Calculated results with some random noise added

| compound | symmetry | system | theory | remark | result |
|---|---|---|---|---|---|
| antiferrodistortive SrTiO3 | - | Na-on-Sr substitution adjacent to a F-on-O substitution | approximate DFT-HSE06 | sensitive to the host's soft mode; the perfect host can distort, which the reference lacks | binding energy Eb (neutral defects, energy released on pairing) 2.91 eV |
| GaN | - | F at an interstitial site adjacent to a Ge-on-Ga substitution | approximate DFT-HSE06 | F_i can rearrange into a lower defect | binding energy Eb (Ge_Ga (q = +1) + F_i (q = +1) ⇌ (Ge_Ga–F_i) (q = +2), energy released on pairing) -0.6 eV |
| diamond cubic Si | Fd-3m | Pt on Si's site next to Sn on Si's site | approximate DFT-HSE06 | - | binding energy Eb (Pt_Si (q = -1) + Sn_Si (q = 0) ⇌ (Pt_Si–Sn_Si) (q = -1), energy released on pairing) -0.16 eV |
| zinc-blende GaAs | F-43m | Ga on As's site next to Te on As's site | approximate DFT-HSE06 | - | binding energy Eb (Ga_As (q = -1) + Te_As (q = +1) ⇌ (Ga_As–Te_As) (q = 0), energy released on pairing) 0.09 eV |
| monoclinic HfO2 | P21/c | F at an interstitial site adjacent to a N-on-O substitution | approximate DFT-HSE06 | N_O–F_i(0) can rearrange into a lower defect; N_O–F_i can rearrange into a lower defect; F_i can rearrange into a lower defect | binding energy Eb (N_O (q = +1) + F_i (q = -1) ⇌ (N_O–F_i) (q = 0), energy released on pairing) 1.65 eV |
| alpha-quartz SiO2 | P3221 | C-on-O substitution adjacent to a B-on-Si substitution | approximate DFT-HSE06 | - | binding energy Eb (B_Si (q = 0) + C_O (q = 0) ⇌ (B_Si–C_O) (q = 0), energy released on pairing) 3.82 eV |
| corundum (Al2O3) | - | Zr-on-Al substitution adjacent to an Y-on-Al substitution | approximate DFT-HSE06 | some electrons of Y_Al–Zr_Al(-3) may be the host's own | binding energy Eb (Y_Al (q = 0) + Zr_Al (q = -1) + 2 e⁻ ⇌ (Y_Al–Zr_Al) (q = -3), energy released on pairing) 0.85 eV |
| β-Ga2O3 | C2/m | Ti-on-Ga substitution adjacent to a S-on-O substitution | approximate DFT-HSE06 | - | binding energy Eb (Fermi level at the conduction band minimum, energy released on pairing) -0.4 eV |
| h-BN | - | C-on-B substitution adjacent to an Al-on-B substitution | approximate DFT-HSE06 | - | binding energy Eb (Al_B (q = -1) + C_B (q = 0) ⇌ (Al_B–C_B) (q = -1), energy released on pairing) 0.55 eV |
| C | Fd-3m | H at an interstitial site adjacent to a substitutional P impurity | approximate DFT-HSE06 | - | binding energy Eb (P_C (q = +1) + H_i (q = 0) ⇌ (P_C–H_i) (q = +1), energy released on pairing) -0.35 eV |
| HfZrO4 | Pc | La-on-Zr substitution adjacent to a C-on-O substitution, an ordered alloy | approximate DFT-HSE06 | - | binding energy Eb (C_O (q = +2) + La_Zr (q = -1) ⇌ (C_O–La_Zr) (q = +1), energy released on pairing) 0.92 eV |
| C-type Y2O3 | - | Y vacancy adjacent to a Ge-on-Y substitution | approximate DFT-HSE06 | the host may rearrange around Ge_Y–v_Y(0) | binding energy Eb (neutral defects, energy released on pairing) 3.8 eV |
| monoclinic ZrO2 | P21/c | Ga on Zr's site next to Ti on Zr's site | approximate DFT-HSE06 | - | binding energy Eb (neutral defects, energy released on pairing) -0.01 eV |
| c-In2O3 | - | O self-interstitial adjacent to a Hf-on-In substitution | approximate DFT-HSE06 | - | binding energy Eb (Hf_In (q = +1) + O_i (q = +1) ⇌ (Hf_In–O_i) (q = +2), energy released on pairing) -0.23 eV |
| AlN | - | Al vacancy adjacent to a Ga-on-Al substitution | approximate DFT-HSE06 | Ga_Al–v_Al can rearrange into a lower defect; v_Al can rearrange into a lower defect | binding energy Eb (Fermi level at the valence band maximum, energy released on pairing) -0.22 eV |
| α-SnO | P4/nmm | Ga on Sn's site next to Y on Sn's site | approximate DFT-HSE06 | - | binding energy Eb (Ga_Sn (q = +1) + Y_Sn (q = +1) ⇌ (Ga_Sn–Y_Sn) (q = +2), energy released on pairing) 0.63 eV |
| wurtzite ZnO | P63mc | Na on Zn's site next to Si on Zn's site | approximate DFT-HSE06 | a level of Na_Zn may be missing | binding energy Eb (Fermi level at the valence band maximum, energy released on pairing) 1.04 eV |
| rutile GeO2 | P42/mnm | Ga on Ge's site next to N on O's site | approximate DFT-HSE06 | - | binding energy Eb (neutral defects, energy released on pairing) -0.13 eV |
| wurtzite BeO | - | F-on-O substitution adjacent to a F-on-O substitution | approximate DFT-HSE06 | - | binding energy Eb (F_O (q = -1) + F_O (q = -1) ⇌ (F_O–F_O) (q = -2), energy released on pairing) 0.64 eV |
| zircon (ZrSiO4) | - | P-on-Si substitution adjacent to a N-on-O substitution | approximate DFT-HSE06 | N_O–P_Si(+6) may not be converged; N_O(+5) can rearrange into a lower defect; N_O(+5) may not be converged; the host may rearrange around N_O(+5) | binding energy Eb (N_O (q = +5) + P_Si (q = +1) ⇌ (N_O–P_Si) (q = +6), energy released on pairing) -2.48 eV |